Provenance: each value below was estimated by a machine-learned model emulating the named method, and none was calculated or measured. Some random noise has been added.

If surrogate r2SCAN is used for As at a site normally held by Si in the interfacial region of TiSe (relaxed from COD 1538229)/Si(001) (remark: an idealized interface), the resulting interfacial segregation energy (energy at the preferred interface site, taking the semiconductor interior as zero) is about -1.6 eV.
The interface segregation energy (lowest-energy interface site minus semiconductor bulk site) that surrogate r2SCAN assigns to Zn at an interstitial site at the YNi (relaxed from COD 2106095)/Si(001) interface (remark: an idealized interface) is -2.47 eV.
Our surrogate r2SCAN estimate of the segregation energy per dopant atom for interstitial Sc at the interface between Ga (α-gallium) and Si(111) (remark: an idealized interface) is -2.5 eV.
System: Se on the Si sublattice at the interface of Nb3Ga2 on Si(110) (remark: an idealized interface); functional: surrogate r2SCAN; interfacial segregation energy (energy at the preferred interface site, taking the semiconductor interior as zero): -1.6 eV.
For the segregation energy per atom (most stable interface position minus a position inside the semiconductor) for substitutional Bi at the interface of Ni3Ge on Ge(111) (remark: an idealized interface), the surrogate r2SCAN value is -1.58 eV.
The predicted dopant segregation energy (positive if the dopant prefers the semiconductor interior to every interface site) for amorphous Lu2O3 on Ge(001) with an extra O atom between lattice sites at the interface (remark: an idealized interface; a learned potential made the glass), using surrogate r2SCAN, is about -1.4 eV.
Surrogate r2SCAN segregation energy (minimum dopant energy over interface sites minus its energy within the semiconductor) for the amorphous AlLaO3/Ge(001) interface with an interstitial Co atom (remark: an idealized interface; a learned potential made the glass): -0.9 eV.
As for Se at a site normally held by Si at an interface site in the Lu/Si(001) stack (remark: an idealized interface), the best-site segregation energy (interface minus semiconductor interior) with surrogate r2SCAN comes out at -3.54 eV.
Question: For one Zr atom in an interstitial position at the interface between Tl (hcp) and Ge(110) (remark: an idealized interface), what is the segregation energy (energy change on moving the dopant from inside the semiconductor to its most stable interface site) in surrogate r2SCAN? Answer: -1.9 eV.
